| compound | space group | system | functional | formation energy [eV] |
|---|---|---|---|---|
| CaTi₄Zn₆ | I4̄2m | neutral Zn monovacancy (V_Zn), Zn-rich | ML-r2SCAN | 1.7 |
| Cu₂₁W₁₁Se₄Te₄₀ | P1 | neutral Cu monovacancy (V_Cu), Cu-rich | ML-r2SCAN | 0.8 |
| Au₂SnS₃ | Cmc2₁ | neutral Sn monovacancy (V_Sn), Sn-rich | ML-r2SCAN+rVV10 | 2.8 |
| Pd₃O₇ | I4̄3m | neutral O monovacancy (V_O), O-rich | ML-r2SCAN | 0.5 |
| OsLiTe | P21/c | neutral Te vacancy, Te-rich | ML-r2SCAN+rVV10 | 3.3 |
| Zn3Si2GeP2Se5 | I-42d | neutral Se vacancy, Se-rich | ML-r2SCAN+rVV10 | 2.8 |
| ScNi2Ga2 | P4/mbm | neutral Sc vacancy, Sc-rich | ML-r2SCAN | 2.8 |
| Ga₂AsS | P4/mmm | neutral S monovacancy (V_S), S-rich | ML-r2SCAN+rVV10 | 2.1 |
| BaTiSi₃O₉ | Ama2 | neutral O monovacancy (V_O), O-rich | ML-r2SCAN | 5.5 |
| WSeS | P-6m2 | neutral W vacancy, W-rich | ML-r2SCAN+rVV10 | 5.6 |
| ZnGeSeO₆ | P4₂nm | neutral O monovacancy (V_O), O-rich | ML-r2SCAN | 1.8 |
| magnesium titanium phosphate | R3̄ | neutral O monovacancy (V_O), O-rich | ML-r2SCAN | 4.6 |
| scandium oxide | P3̄m1 | neutral O monovacancy (V_O), O-rich | ML-r2SCAN | 6.4 |
| CoGa | P213 | neutral Co vacancy, Co-rich | ML-r2SCAN | 0.3 |
| Au₂Si₃Bi | Cmcm | neutral Bi monovacancy (V_Bi), Bi-rich | ML-r2SCAN | 1.2 |
| PbAu₂ThS₄ | P2/m | neutral S monovacancy (V_S), S-rich | ML-r2SCAN | 2.3 |
| Pd₂HfO₅ | P2/m | neutral O monovacancy (V_O), O-rich | ML-r2SCAN | 1.9 |
| ScVO4 | Cmcm | neutral V vacancy, V-rich | ML-r2SCAN | 12.8 |
| Sr₈V₇TiO₂₄ | Pm3̄m | neutral O monovacancy (v_O), O-rich | ML-r2SCAN+U | 4.2 |
| Ba₇Bi(BO₃)₆ | R3̄ | neutral B monovacancy (V_B), B-rich | ML-r2SCAN | 7.3 |
| K₂PdSe₂ | Immm | neutral Se monovacancy (V_Se), Se-rich | ML-r2SCAN | 2.7 |
| Rb13Zn11As12 | P1 | neutral As vacancy, As-rich | ML-r2SCAN | 1.4 |
| VCuAu₂ | Pmm2 | neutral Cu monovacancy (v_Cu), Cu-rich | ML-r2SCAN | 0.8 |
| LaCuTe2 | P2/m | neutral Te vacancy, Te-rich | ML-r2SCAN+rVV10 | 3.3 |
| ordered Ga₀.₇₅In₀.₂₅N | P4̄m2 | neutral N monovacancy (V_N), N-rich | ML-r2SCAN | 1.7 |
| La₂IrSi₃ | Fddd | neutral Si monovacancy (V_Si), Si-rich | ML-r2SCAN | 2.8 |
| Bi₈Tc₃Se₄S | R3̄m | neutral Tc monovacancy (V_Tc), Tc-rich | ML-r2SCAN+rVV10 | 0.5 |
| ScSrZn₄ | Immm | neutral Sr monovacancy (V_Sr), Sr-rich | ML-r2SCAN | 2.7 |
| Ta₆PdSb | Cmcm | neutral Ta monovacancy (V_Ta), Ta-rich | ML-r2SCAN | 2.0 |
| K₂Ca₂BiSb | P1̄ | neutral Ca monovacancy (V_Ca), Ca-rich | ML-r2SCAN+rVV10 | 3.4 |
| SrTiSiO₅ | I4/m | neutral O monovacancy (V_O), O-rich | ML-r2SCAN | 5.3 |
| Ti5GaO9 | Iba2 | neutral O vacancy, O-rich | ML-r2SCAN+U | 5.4 |